These calculated values have been blurred a little, so none is exact

{"compound": "polar orthorhombic HfO2", "system": "Y_Hf-Y_Hf pair", "method": "approximate HSE06", "CBM-referenced depth of ε(0/-2) [eV]": 5.77}
{"compound": "sapphire (Al2O3)", "system": "Si at a site normally held by Al adjacent to La occupying one Al site", "method": "approximate HSE06", "transition level above valence band (+2/+1) [eV]": 0.79}